Approximate values: calculated results with some random noise added.

With the approximate r2SCAN+rVV10 functional, the unrelaxed interfacial cleavage energy for monolayer SnS$_2$ contacted by W(110) (remark: the sheet didn't stay whole) works out to about 7.64 J/m².
Result for In$_{0.6875}$Al$_{0.3125}$As$_{0.9375}$P$_{0.0625}$/In$_{0.875}$Al$_{0.125}$P, (001) orientation, at the in-plane lattice constant of InP, approximate HSE06+SOC level, conduction band offset (In$_{0.875}$Al$_{0.125}$P relative to In$_{0.6875}$Al$_{0.3125}$As$_{0.9375}$P$_{0.0625}$): about 0.4 eV.
With the approximate r2SCAN+rVV10 with HSE06 band edges functional, the valence band offset (Mg$_2$Si relative to La$_2$Zr$_2$O$_7$) for the Mg$_2$Si(110) (Fm$\bar{3}$m)/La$_2$Zr$_2$O$_7$(110) (Fd$\bar{3}$m) heterojunction works out to 3.9 eV.
For reference, the approximate hybrid DFT (HSE06) (+6/+4) CTL below the CBM for the C$_\text{O}$–Zr$_\text{Hf}$ center in o-HfO$_2$ (Pca2$_1$) (remark: C_O–Zr_Hf(+6) has rearranged away from the named sites; the host may rearrange around C_O–Zr_Hf(+6); C_O–Zr_Hf(+6) may not be converged; the host may rearrange around C_O–Zr_Hf(+4); C_O–Zr_Hf(+4) may not be converged) is 3.72 eV.
With approximate DFT (r2SCAN), the dopant–vacancy binding energy (positive for a bound pair) for V$_\text{Ni}$-mediated Ge$_\text{Ni}$ diffusion in cubic Ni (Fm$\bar{3}$m, fcc) is 0.2 eV.
The approximate r2SCAN+rVV10 with HSE06 band edges functional places the valence band offset (LaP relative to SrZrO$_3$) for the LaP(100) (Fm$\bar{3}$m)/SrZrO$_3$(010) (Pnma) heterojunction at 3.82 eV.
Note on the S$_\text{O}$–V$_\text{Si}$ center in quartz (SiO$_2$) (P3$_2$21): metastable (+2/+1) CTL above the VBM with approximate DFT (r2SCAN) is 3.76 eV.
For Cu migration by the interstitial mechanism in GeO2 (P42/mnm, rutile, charge +1), the approximate hybrid DFT (HSE06) [0 0 1] migration barrier is 0.10 eV.
If approximate hybrid DFT (HSE06) is used for F on O's site next to F on O's site in alpha-Al2O3 (R-3c), the resulting (+2/0) CTL above the VBM is 6.75 eV.
Note on the Ge$_\text{Zr}$–Si$_\text{Zr}$ center in monoclinic ZrO$_2$ (P2$_1$/c): metastable (−1/−2) CTL below the CBM with approximate hybrid DFT (HSE06) is about 1.9 eV.
If you need the impurity segregation energy (interface minus bulk GaAs) for Fe in place of Al or Ga at the interface of Al0.5Ga0.5As on GaAs(001) (1.56×10¹⁴ per cm²), approximate hybrid DFT (HSE06) gives 0.1 eV.
The valence band offset (V$_2$O$_5$ relative to TbPO$_4$) for the V$_2$O$_5$(001) (P2$_1$/m)/TbPO$_4$(100) (I4$_1$/amd) heterojunction (remark: 4f levels left out), according to approximate r2SCAN+rVV10 with HSE06 band edges, is about -1.7 eV.
Checked the approximate hybrid DFT (HSE06) binding energy (neutral defects, energy released on pairing) for N on O's site next to Si on Hf's site in HfO2 (Pca21) and got 1.33 eV.
The approximate DFT (r2SCAN) data give the binding energy ((S$_\text{C}$–Sn$_\text{C}$)$^{0}$ formed from S$_\text{C}^{0}$ + Sn$_\text{C}^{0}$, energy released on pairing) for the S$_\text{C}$–Sn$_\text{C}$ center in diamond (C) (remark: S_C–Sn_C(0) has rearranged away from the named sites; the host may rearrange around S_C–Sn_C(0); S_C–Sn_C(0) may not be converged) as 0.57 eV.
Turning to V$_\text{Si}$-mediated Te$_\text{Si}$ diffusion in hexagonal SiC (P6$_3$mc, 4H, q=+1, unpaired electrons: 1), the approximate DFT (r2SCAN) migration energy barrier E$_m$ parallel to the (0 0 1) plane amounts to 5.4 eV.
For the ZrO$_2$–crystalline Hf$_3$WN$_4$ interface, with 4.5 interfacial O atoms per nm² (remark: a learned potential made the glass), approximate DFT (r2SCAN) gives the work of separation with slabs frozen at the interface geometry as 6.33 J/m².
Note that the approximate r2SCAN+rVV10 work per unit area to separate the interface into two free surfaces for I-42d CdSnP2(100) on Fd-3m ZnGa2O4(100) is 1.42 J/m².
Modelling the Al$_\text{Ga}$–Ga$_\text{i}$ center in wurtzite GaN (remark: Al_Ga–Ga_i(+3) has rearranged away from the named sites; the host may rearrange around Al_Ga–Ga_i(+1)) with approximate hybrid DFT (HSE06), one finds that the (+3/+1) CTL above the VBM is 1.9 eV.
